Surrogate-model predictions

Ce(111)/C-terminated WC(0001) interface by ML-r2SCAN+rVV10 (remark: this method has passed no lab check, and failed one on pairs that react) => W_sep 6.2 J/m^2
TiN(100) on top of ScGe2(010) by ML-r2SCAN+rVV10 => W_sep 1.49 J/m^2
Im-3m Ta(110) on Pnnm Pd2B(101) by ML-r2SCAN+rVV10 => W_sep 4.58 J/m^2
Pm-3m ScPd3(111) on Cmcm Fe3Al2Si4(010) by ML-r2SCAN+rVV10 => W_sep 3.38 J/m^2
RuB2(110) on top of MoSi2(110) by ML-r2SCAN+rVV10 => W_sep 3.6 J/m^2
YZn(100) on top of Nb5N6(10-10) by ML-r2SCAN+rVV10 => W_sep 4.57 J/m^2
P21/c La2SiO5(010) on Fm-3m Rb2S(111) by ML-r2SCAN+rVV10 => W_sep 0.66 J/m^2
LuMg(111) on top of ThN(111) by ML-r2SCAN+rVV10 => W_sep 2.11 J/m^2